Machine-learning estimates, not calculations

Compound & Space group & Case & Functional & Result \\
\hline
β-Si3N4 & - & single B atom replacing Si in the first coordination shell of Zr on the Si sublattice & surrogate HSE06 & charge-neutral pair binding energy 0.45 eV \\
monoclinic HfO2 & - & nearest-neighbour configuration of Ca on the Hf sublattice and the K_Hf substitutional defect & ML-estimated HSE06 & pair binding energy for a Fermi level at the conduction band's bottom -1 eV \\
zinc-blende GaAs & F-43m & S on As's site next to Zr on Ga's site & estimated HSE06 & binding energy (positive if they attract) (S_As(+1) + Zr_Ga(+1) → S_As–Zr_Ga(+2)) -0.3 eV \\
wurtzite GaN & - & In_Ga substitutional defect and the Nb_Ga substitutional defect on neighbouring sites & ML-HSE06 & binding energy (positive if they attract) (Fermi level at mid-gap) 0.09 eV \\
4H-SiC & P63mc & tantalum in place of one silicon atom paired with zinc at a silicon site & ML-HSE06 & binding energy (positive if they attract) (Ta_Si(+1) + Zn_Si(-2) → Ta_Si–Zn_Si(-1)) 1.23 eV \\
Hf0.5Zr0.5O2 in hafnia's polar orthorhombic form, with Hf and Zr in alternate (001) planes & - & nearest-neighbor pair of a Mn_i interstitial and a Be_i interstitial & ML-predicted HSE06 & energy gain upon Be_i(+2) + Mn_i(0) → Be_i–Mn_i(+2) 0.36 eV \\
α-Al2O3 & - & C_Al substitution next to interstitial Cu & estimated HSE06 & reaction energy gain for C_Al(-3) + Cu_i(+1) → C_Al–Cu_i(-2) 4.01 eV \\
zinc-blende CdTe & F-43m & C on Te's site next to Fe on Cd's site & surrogate HSE06 & defect-pair binding energy for C_Te(0) + Fe_Cd(+1) → C_Te–Fe_Cd(+1) 0.39 eV \\
sinoite (Si2N2O) & - & first-neighbour pair formed by a single C interstitial and the Sn_Si substitutional defect & ML-predicted HSE06 & complex binding energy for total charge +2 0.41 eV \\
cubic Y2O3 & - & Mg_Y-H_i pair & ML-HSE06 & binding energy with the Fermi level at mid-gap 0.68 eV \\
CuAu-I ordered InGaAs2 & P-4m2 & C on In's site next to interstitial H, an ordered alloy & estimated HSE06 & binding energy of the +1 complex 1.09 eV \\
zinc-blende ZnTe & - & nearest-neighbour configuration of an extra F atom between lattice sites and the Zn monovacancy & ML-predicted HSE06 & binding energy (positive if they attract) (between neutral defects) 0.8 eV \\
zinc-blende ZnS & - & complex of chlorine substituting for sulfur and an extra, interstitial copper atom & estimated HSE06 & stabilization energy of the pair in Cl_S(+1) + Cu_i(+1) → Cl_S–Cu_i(+2) -0.35 eV \\
α-quartz SiO2 & - & K interstitial beside substitutional F on the O sublattice & ML-HSE06 & binding energy at E_F = the valence band's top -0.86 eV \\
wurtzite AlN & - & Hf substituting for Al beside substitutional As on the Al sublattice & estimated HSE06 & binding energy (positive if they attract) (As_Al(-2) + Hf_Al(-1) → As_Al–Hf_Al(-3)) 1.58 eV \\
zinc-blende InP & - & single Ta atom replacing In directly beside Ga substituting for P & estimated HSE06 & binding energy at E_F = mid-gap 1.24 eV \\